Surrogate-model predictions (not simulated directly)

Formula & Method & Remark & Density ρ [g cm⁻³] \\
\hline
amorphous Al39Te36S25 & ML-r2SCAN+rVV10 & a learned potential made the glass & 4.00 \\
amorphous Sb12In12Te76 & ML-r2SCAN+rVV10 & a learned potential made the glass & 5.82 \\
amorphous tin-hafnium-germanium (64 at.% Sn, 24 at.% Hf and 12 at.% Ge) & ML-r2SCAN+rVV10 & a learned potential made the glass & 8.34 \\
amorphous As27Te56Se17 & ML-r2SCAN+rVV10 & a learned potential made the glass & 5.28 \\